Estimates, from a fitted model

For each compound: ML-estimated Debye temperature [kelvin]; ML-estimated Vickers hardness H_V [GPa]
Rh<sub>3</sub>Li<sub>2</sub>B | 341, 5.9
Tb8Al11.2Si34.8 | 415, 5.4
Sr3GaCo6In3Sb10 | 258, 4.19
Au<sub>2</sub>Sn<sub>5</sub>Sr<sub>2</sub> | 178, 2.02
SrTm0.9Y0.1CuTe3 | 185, 1.82
IrSc<sub>2</sub> | 236, 4.79
Sn<sub>4</sub>Tb<sub>3</sub>O<sub>4</sub> [Immm] | 245, 3.73
AlRh<sub>0.6</sub>Fe<sub>0.4</sub> | 507, 7.8
Al<sub>2</sub>Mg<sub>3</sub>Si<sub>3</sub>S<sub>12</sub> | 412, 4.17
BClO | 243, 2.73
TaSi | 406, 13.7
Ba<sub>0.6</sub>Lu<sub>0.4</sub>Rh<sub>2</sub>P<sub>2</sub> | 300, 7.1
Zr<sub>0.03</sub>Ta<sub>0.97</sub> | 258, 1.58
GdKSe<sub>2</sub> | 226, 1.48
ZrN<sub>2</sub>Ge<sub>4</sub> | 374, 8.2
CoGe2Ti3 | 455, 10.0
Fe<sub>0.61</sub>Ni<sub>3.39</sub> [Fm-3m] | 454, 1.42
Sn3IrGe | 252, 3.51
HgCI<sub>6</sub> | 87.1, 0.71
TlMg<sub>3</sub> | 224, 1.20
Cu<sub>2</sub>CoSi<sub>2</sub> | 445, 8.1
HgNa<sub>2</sub>Cl<sub>4</sub> | 167, 0.373
Li3Tm2B6 [Cmmm] | 516, 10.4
Cr<sub>0.7</sub>Ru<sub>0.3</sub> | 476, 5.9